Machine-learning estimates, not calculations

| Formula | Symmetry | Case | Functional | Remark | Result |
|---|---|---|---|---|---|
| beta-gallium(III) oxide | C2/m, no. 12 | defect pair of interstitial vanadium and interstitial Na | ML-HSE06 hybrid DFT | - | pairing energy (isolated defects minus complex) for Fermi level at the host's own trapped hole's level -0.85 eV |
| ZB GaAs | - | interstitial Li beside substitutional Sn on the Ga sublattice | ML-estimated HSE06 | - | fixed-charge binding energy (q = +2) -0.32 eV |
| cubic CeO2 | - | single Ga atom replacing Ce directly beside one Te atom in place of a host O atom | surrogate HSE06 | shallow levels aren't counted | location of ε(+7/+5) above the valence band edge 0.53 eV |
| monoclinic ZrO2 | - | diffusing N interstitials in charge state +5 | surrogate HSE06 | - | diffusion barrier 1.54 eV |
| HfZrO4 | Pc | Sr substituting for Zr paired with C substituting for O at nearest-neighbour distance, an ordered alloy | ML-HSE06 | - | binding energy in the neutral charge state 5.01 eV |
| θ-Al2O3 | C2/m | complex of Sn in place of one Al atom and a Cr atom at an interstitial site | ML-estimated HSE06 | - | binding energy for E_F pinned at the valence band's top -1.58 eV |
| wurtzite AlN | - | complex of a N_Al substitution and S substituting for N | ML-HSE06 | - | fixed-charge binding energy (q = 0) 2.48 eV |
| m-HfO2 | - | 1NN complex of one Sn atom in place of a host Hf atom with the As_Hf substitutional defect | ML-estimated HSE06 | shallow levels aren't counted | location of ε(-1/-3) above the valence band edge 4.61 eV |
| wurtzite ZnO | - | first-neighbour pair formed by a vacancy on the O sublattice and the P_O substitutional defect | ML-estimated HSE06 | - | binding energy (positive if they attract) (P_O(+1) + v_O(+2) → P_O–v_O(+3)) -0.38 eV |
| C | Fd-3m | substitutional B on the C site paired with Si on the C sublattice at nearest-neighbour distance | ML-HSE06 | - | association energy for B_C(-1) + Si_C(0) + h⁺ → B_C–Si_C(0) 0.29 eV |
| hexagonal La2O3 | - | substitutional fluorine on the oxygen sublattice paired with a Fe_La substitution | ML-estimated HSE06 | - | binding energy (positive if they attract) (between neutral defects) 2.62 eV |
| 2H-WS2 | P63/mmc | complex of carbon substituting for sulfur and magnesium in place of one tungsten atom | ML-predicted HSE06 | - | charge-conserving binding energy for C_S(0) + Mg_W(0) → C_S–Mg_W(0) 1.16 eV |